Calculated results with some random noise added

1. rhombohedral lanthanum aluminate [R-3c], calcium dopant on a lanthanum site next to a nitrogen dopant on an oxygen site (Ca_La–N_O): approximate HSE06 (remark: Ca_La–N_O(+5) may not be converged) transition level above valence band (+5/+4) -0.07 eV